Estimates, from a fitted model

# ML-estimated thermal expansion coefficient α [10⁻⁶/K]
ZnSi (space group Pbca, no. 61): 12.7
MoNi3N4: 9.2
RbYb(WO4)2: 10.2
Al1.98Fe0.02SnO5 (space group P-1, no. 2): 6.8
Mn2Si7O16: 6.1
SrFe(SiO3)2 (space group C2/c, no. 15): 10.2
Na0.99Fe0.57Ni0.43O2 (space group R-3m, no. 166): 11.1
KO4F: 40.4
Mg0.93Nb0.07: 21.5
Ti5GaB2: 9.0
Ga8O7.776Br0.324: 7.7
Cu7Sb10Br8O18: 15.4
Cs0.8Li0.2Br: 47.7
VTe3: 15.8
P0.85As0.15: 9.1
Zr2CN: 7.0
Yb4Fe3Te3MoO8: 11.1
Ni2.55Co0.45Ga7: 15.8
TlSr2(SH)7: 21.5
dinickel germanide: 14.7
Mn0.2Fe0.8O: 12.3
SrBa(SiO3)2: 12.2
Y2NiS4: 12.8
TaB1.8048O0.1152 (space group P6/mmm, no. 191): 6.7
Sc3GaO6 (space group Cmc21, no. 36): 9.5
MgSiS3 (space group R-3, no. 148): 11.5
CaMg(GeO3)2: 9.0
Li2AsSIBr2: 30.7
V6As7: 11.3
Cs6Zn10Se5S20: 20.4
Fe2Rb0.721Zr0.1542Al0.0048: 19.4
RbDyW2O8: 10.3